# Values estimated by a neural network for known or invented materials

Within ML-r2SCAN meta-GGA, amorphous Si$_{24.5}$Ta$_{5.9}$Sc$_{2.3}$O$_{67.3}$ (remark: a learned potential made the glass) is found to have a formation energy of -2.96 eV atom⁻¹. Within ML-r2SCAN+D3, amorphous silicon-arsenic-selenium (22 at.% Si, 27 at.% As and 51 at.% Se) (remark: a learned potential made the glass) is found to have a formation energy of -0.21 eV atom⁻¹. amorphous Mg$_{27.5}$Si$_{13.5}$Sc$_{2.6}$O$_{51.8}$N$_{4.5}$ was studied in ML-r2SCAN meta-GGA (remark: a learned potential made the glass), where its formation energy equals -2.80 eV atom⁻¹. Within ML-r2SCAN+D3, amorphous Ge12As19S37Se32 (remark: a learned potential made the glass) is found to have a formation energy of -0.10 eV atom⁻¹. Within ML-r2SCAN+D3, amorphous germanium-antimony-tellurium-selenium (27 at.% Ge, 30 at.% Sb, 14 at.% Te and 29 at.% Se) (remark: a learned potential made the glass) is found to have a formation energy of -0.03 eV atom⁻¹. Within ML-r2SCAN meta-GGA, amorphous S76Zr13La11 oxide (remark: a learned potential made the glass) is found to have a formation energy of -2.42 eV atom⁻¹. amorphous Si77Y15Al8 oxynitride with 28% N was studied in ML-r2SCAN meta-GGA (remark: a learned potential made the glass), where its formation energy equals -2.46 eV atom⁻¹. amorphous Al57Si33Sr10 oxide was studied in ML-r2SCAN meta-GGA (remark: a learned potential made the glass), where its formation energy equals -3.10 eV atom⁻¹. amorphous Al$_{19.4}$Si$_{13.1}$Sc$_{4.9}$O$_{62.6}$ was studied in ML-r2SCAN meta-GGA (remark: a learned potential made the glass), where its formation energy equals -3.11 eV atom⁻¹. amorphous germanium-silicon-tellurium-selenium (11 at.% Ge, 19 at.% Si, 48 at.% Te and 22 at.% Se) was studied in ML-r2SCAN+D3 (remark: a learned potential made the glass), where its formation energy equals -0.08 eV atom⁻¹. Within ML-r2SCAN+D3, amorphous As22Sb12Ge19Te37Se10 (remark: a learned potential made the glass) is found to have a formation energy of 0.04 eV atom⁻¹. amorphous arsenic-antimony-selenium-sulfur (31 at.% As, 11 at.% Sb, 53 at.% Se and 5 at.% S) was studied in ML-r2SCAN+D3 (remark: a learned potential made the glass), where its formation energy equals -0.06 eV atom⁻¹. amorphous gallium-germanium-antimony-sulfur (8 at.% Ga, 34 at.% Ge, 5 at.% Sb and 53 at.% S) was studied in ML-r2SCAN+D3 (remark: a learned potential made the glass), where its formation energy equals -0.27 eV atom⁻¹. Within ML-r2SCAN+D3, amorphous arsenic-antimony-sulfur (38 at.% As, 18 at.% Sb and 44 at.% S) (remark: a learned potential made the glass) is found to have a formation energy of -0.05 eV atom⁻¹. Within ML-r2SCAN+D3, amorphous gallium-sulfur (28 at.% Ga and 72 at.% S) (remark: a learned potential made the glass) is found to have a formation energy of -0.39 eV atom⁻¹. amorphous gallium-germanium-silicon-selenium-sulfur (13 at.% Ga, 28 at.% Ge, 10 at.% Si, 25 at.% Se and 24 at.% S) was studied in ML-r2SCAN+D3 (remark: a learned potential made the glass), where its formation energy equals -0.28 eV atom⁻¹. amorphous Sb53La37Ta10 oxynitride with 12% N was studied in ML-r2SCAN meta-GGA (remark: a learned potential made the glass), where its formation energy equals -2.36 eV atom⁻¹. amorphous germanium-tellurium (24 at.% Ge and 76 at.% Te) was studied in ML-r2SCAN+D3 (remark: a learned potential made the glass), where its formation energy equals 0.08 eV atom⁻¹. Within ML-r2SCAN meta-GGA, amorphous Al$_{21.3}$Si$_{12.6}$Ta$_{3.9}$Ti$_{1.6}$O$_{41.8}$N$_{18.8}$ (remark: a learned potential made the glass) is found to have a formation energy of -2.39 eV atom⁻¹. amorphous Si$_{27.6}$Mg$_{4.2}$La$_{3.5}$O$_{64.7}$ was studied in ML-r2SCAN meta-GGA (remark: a learned potential made the glass), where its formation energy equals -3.00 eV atom⁻¹. Within ML-r2SCAN+D3, amorphous arsenic-antimony-tellurium (24 at.% As, 17 at.% Sb and 59 at.% Te) (remark: a learned potential made the glass) is found to have a formation energy of 0.07 eV atom⁻¹. Within ML-r2SCAN meta-GGA, amorphous S71Sc29 oxide (remark: a learned potential made the glass) is found to have a formation energy of -2.54 eV atom⁻¹. Within ML-r2SCAN+D3, amorphous germanium-arsenic-selenium-sulfur (27 at.% Ge, 23 at.% As, 21 at.% Se and 29 at.% S) (remark: a learned potential made the glass) is found to have a formation energy of -0.12 eV atom⁻¹. amorphous Sc$_{20.7}$Y$_{9.6}$Si$_{8.1}$O$_{61.6}$ was studied in ML-r2SCAN meta-GGA (remark: a learned potential made the glass), where its formation energy equals -3.47 eV atom⁻¹. Within ML-r2SCAN+D3, amorphous arsenic-antimony-tellurium-sulfur (15 at.% As, 18 at.% Sb, 7 at.% Te and 60 at.% S) (remark: a learned potential made the glass) is found to have a formation energy of -0.08 eV atom⁻¹. amorphous Si19Sb12Ge8Se36Ga25 was studied in ML-r2SCAN+D3 (remark: a learned potential made the glass), where its formation energy equals -0.25 eV atom⁻¹. amorphous gallium-arsenic-sulfur (13 at.% Ga, 18 at.% As and 69 at.% S) was studied in ML-r2SCAN+D3 (remark: a learned potential made the glass), where its formation energy equals -0.19 eV atom⁻¹. Within ML-r2SCAN meta-GGA, amorphous Si$_{14.8}$La$_{13}$Y$_{9.3}$O$_{63}$ (remark: a learned potential made the glass) is found to have a formation energy of -3.46 eV atom⁻¹. Within ML-r2SCAN meta-GGA, amorphous Si$_{24.5}$La$_{8.6}$Ta$_{1.4}$O$_{65.5}$ (remark: a learned potential made the glass) is found to have a formation energy of -3.12 eV atom⁻¹. Within ML-r2SCAN+D3, amorphous germanium-silicon-antimony-tellurium-selenium (34 at.% Ge, 7 at.% Si, 5 at.% Sb, 7 at.% Te and 47 at.% Se) (remark: a learned potential made the glass) is found to have a formation energy of -0.15 eV atom⁻¹. Within ML-r2SCAN+D3, amorphous silicon-tellurium (11 at.% Si and 89 at.% Te) (remark: a learned potential made the glass) is found to have a formation energy of 0.09 eV atom⁻¹. amorphous Si74Al20Ta6 oxide was studied in ML-r2SCAN meta-GGA (remark: a learned potential made the glass), where its formation energy equals -2.94 eV atom⁻¹.